Machine-learning estimates for known or invented materials (not calculations):

ML-r2SCAN run on monoclinic NdVO3 [P2_1/m] (remark: without LO-TO splitting) finished: highest optical phonon frequency at Γ = 690 cm⁻¹
ML-r2SCAN run on triclinic Be17Si7Ge7WN32 [P-1] (remark: without LO-TO splitting) finished: highest optical phonon frequency at Γ = 989 cm⁻¹